Approximate values from a learned model for real and hypothetical materials

crystal  space group  method  energy of formation [eV/atom]
Sr4Si4GeB9  P1  ML-r²SCAN+rVV10  -0.38